Rough figures, taken from calculations and perturbed at random

α-quartz SiO2, first-neighbour pair formed by substitutional As on the Si site and the Zr_Si substitutional defect | approximate HSE06 | fixed-charge binding energy for As_Si(+1) + Zr_Si(0) → As_Si–Zr_Si(+1) 0.43 eV
4H-SiC in P63mc, B_Si-Cl_C pair | approximate HSE06 | complex binding energy, B_Si(-1) + Cl_C(+3) → B_Si–Cl_C(+2) 3.12 eV
silicon, nearest-neighbour pair of B at a site normally held by Si and P occupying one Si site | approximate HSE06 | binding energy at E_F = mid-gap 0.43 eV
β-Si3N4, Al in place of one Si atom paired with Mg on the Si site | approximate HSE06 | binding energy associated with Al_Si(-1) + Mg_Si(-2) → Al_Si–Mg_Si(-3) -1.48 eV